Estimated by a model fitted to DFT

## Pd13Te3(100) [Fd-3m]/Sr4P2O(110) [I4/mmm] interface
surrogate r2SCAN+rVV10 results
remark: this method failed a lab check: work of separation
ideal work of separation (W_sep): 1.67 J m-2

## HfSi(210) [Pnma]/Bi(01-12) [R-3m] interface
surrogate r2SCAN+rVV10 results
ideal work of separation (W_sep): 1.27 J m-2

## R-3c Ga2O3(10-11) on P-3m1 BaMg2Bi2(10-11)
surrogate r2SCAN+rVV10 results
ideal work of separation (W_sep): 1.17 J m-2

## AuZn(100) [Pm-3m]/BP(110) [F-43m] interface
surrogate r2SCAN+rVV10 results
remark: this method failed a lab check: work of separation
ideal work of separation (W_sep): 2.08 J m-2

## TaB(010) [Cmcm]/RbHoO2(10-14) [R-3m] interface
surrogate r2SCAN+rVV10 results
remark: this method failed a lab check: work of separation
ideal work of separation (W_sep): 1.89 J m-2

## Mo(100) [Im-3m]/TiRu(111) [Pm-3m] interface
surrogate r2SCAN+rVV10 results
ideal work of separation (W_sep): 4.88 J m-2

## CoSi2(110) [Fm-3m]/Pd7Se2(10-1) [P2_1/c] interface
surrogate r2SCAN+rVV10 results
ideal work of separation (W_sep): 3.19 J m-2

## ZrIr3(100) [Pm-3m]/BeO(10-10) [P6_3mc] interface
surrogate r2SCAN+rVV10 results
remark: this method failed a lab check: work of separation
ideal work of separation (W_sep): 1.54 J m-2

## Rh(111) on Y-ended YB2(11−21) (aluminium diboride structure)
surrogate r2SCAN+rVV10 results
remark: this method has passed no lab check, and failed one on pairs that react
separation work: 3.52 J m-2

## Ag(111) [Fm-3m]/HoHg(110) [Pm-3m] interface
surrogate r2SCAN+rVV10 results
ideal work of separation (W_sep): 2.06 J m-2

## HfRu(110) [Pm-3m]/NbGa3(112) [I4/mmm] interface
surrogate r2SCAN+rVV10 results
ideal work of separation (W_sep): 3.66 J m-2

## NbIr3(110) [Pm-3m]/TmIn3(100) [Pm-3m] interface
surrogate r2SCAN+rVV10 results
ideal work of separation (W_sep): 3.95 J m-2

## ZrW2(110) [Fd-3m]/Sc3InN(110) [Pm-3m] interface
surrogate r2SCAN+rVV10 results
ideal work of separation (W_sep): 3 J m-2

## ZrGe(110) [Pnma]/CsPbCl3(100) [Pm-3m] interface
surrogate r2SCAN+rVV10 results
remark: this method failed a lab check: work of separation
ideal work of separation (W_sep): 0.83 J m-2

## Fd-3m YRh2(100) on P-3m1 MgI2(0001)
surrogate r2SCAN+rVV10 results
remark: this method failed a lab check: work of separation
ideal work of separation (W_sep): 0.55 J m-2

## F-43m ScPdSb(110) on F-43m CdTe(100)
surrogate r2SCAN+rVV10 results
ideal work of separation (W_sep): 1.07 J m-2

## I4/m Nb5Te4(110) on I4/mmm In(101)
surrogate r2SCAN+rVV10 results
ideal work of separation (W_sep): 0.72 J m-2

## Cu(110) [Fm-3m]/Pt2Ge3(100) [Pnma] interface
surrogate r2SCAN+rVV10 results
ideal work of separation (W_sep): 2.85 J m-2

## BaMoO3(111) [Pm-3m]/Ti3AlC(100) [Pm-3m] interface
surrogate r2SCAN+rVV10 results
ideal work of separation (W_sep): 2.62 J m-2

## ZrSe3(001) [P2_1/m]/AlN(11-20) [P6_3mc] interface
surrogate r2SCAN+rVV10 results
ideal work of separation (W_sep): 0.43 J m-2

## CdCl2(0001) [R-3m]/SrCN2(11-20) [R-3m] interface
surrogate r2SCAN+rVV10 results
ideal work of separation (W_sep): 0.31 J m-2

## PrCuS2(001) [P2_1/c]/CaAgAs(10-10) [P-62m] interface
surrogate r2SCAN+rVV10 results
ideal work of separation (W_sep): 1.18 J m-2

## Pnma MoO3(100) on R-3m RbErS2(10-14)
surrogate r2SCAN+rVV10 results
ideal work of separation (W_sep): 0.47 J m-2

## Ta6S(100) [C2/c]/Sn(101) [I4_1/amd] interface
surrogate r2SCAN+rVV10 results
ideal work of separation (W_sep): 2.43 J m-2

## Pm-3m SrHg(100) on C2/m AlWO4(20-1)
surrogate r2SCAN+rVV10 results
remark: this method failed a lab check: work of separation
ideal work of separation (W_sep): 2.33 J m-2

## PdGe(011) [Pnma]/MoN(10-11) [P6_3mc] interface
surrogate r2SCAN+rVV10 results
ideal work of separation (W_sep): 2.37 J m-2

## I-42d CuPN2(110) on R-3m LaCuO2(01-12)
surrogate r2SCAN+rVV10 results
ideal work of separation (W_sep): 1.52 J m-2

## Nb3Te4(10-10) [P6_3/m]/TiRe(110) [Pm-3m] interface
surrogate r2SCAN+rVV10 results
ideal work of separation (W_sep): 2.4 J m-2

## Fm-3m TaC(100) on Im-3m Ra(100)
surrogate r2SCAN+rVV10 results
ideal work of separation (W_sep): 1.06 J m-2

## RbAlF4(100) [P4/mbm]/CaI2(0001) [P-3m1] interface
surrogate r2SCAN+rVV10 results
ideal work of separation (W_sep): 0.19 J m-2

## P63/mmc AuSn(10-11) on Pm-3m Pd3Sn(110)
surrogate r2SCAN+rVV10 results
ideal work of separation (W_sep): 2.58 J m-2

## P4/mmm TaRu(101) on F-43m SiGe(110)
surrogate r2SCAN+rVV10 results
remark: this method failed a lab check: work of separation
ideal work of separation (W_sep): 3.71 J m-2